ML estimates for real and hypothetical materials:

NaAlF4(010)/Cu2O(110) junction
functional: ML-r2SCAN+rVV10 with HSE06 band edges
valence offset (film less substrate): -5.67 eV

GaN–a-NbO2.14N0.24 interface
functional: ML-r2SCAN with hybrid band edges
remark: a learned potential made the glass; this method failed a lab check
electron barrier: 0.56 eV

NaClO4·H2O (C2/c, monoclinic)
functional: ML-r²SCAN
remark: without LO-TO splitting
top optical phonon: 3623 cm-1

C28H28CdCl2N8 (P-1, triclinic)
functional: ML-r2SCAN+rVV10
predicted band gap: 2.92 eV

CaSnO3/La0.5Y0.5ScO3 heterojunction, strained to NdScO3 (001)
functional: an ML model of a dielectric-dependent hybrid + SOC
remark: this method failed a lab check
hole barrier from the first layer into the second: -0.83 eV

InP/Hg0.125Zn0.1875Mg0.6875Se heterojunction, strained to InP (001)
functional: ML-HSE06 + SOC
remark: this method failed a lab check
electron barrier from the first layer into the second: 0.30 eV

Cs8As2Te (Immm, orthorhombic)
functional: ML-r2SCAN+rVV10
hole mass: 1.96 m_e

Ag2SiS3 (Cmc21, orthorhombic), silver-site vacancy (V_Ag)
functional: ML-r2SCAN with HSE06 band edges
remark: further charges may be stable
transition level above valence band (0/-1): 0.15 eV

Ga5Rh4K (P4/nmm, tetragonal), (102)-oriented surface
functional: ML-RPBE
work function: 3.66 eV

InLaBa3P4 (R3m, rhombohedral), selenium replacing phosphorus (Se_P), growth conditions most conducive to defect formation
functional: ML-r2SCAN with HSE06 band edges
remark: further charges may be stable
formation energy with Fermi level in mid gap: 0.21 eV

Au(111)–YOF(0001) interface
functional: ML-r2SCAN+rVV10 with HSE06 band edges
electron barrier: 4.05 eV

a-Nb-Si-C-N (29 at.% Si, 27 at.% C and 12 at.% N, balance Nb, ρ = 3.048 g/cm³)
functional: ML-r²SCAN
remark: a learned potential made the glass
static dielectric constant: 16.6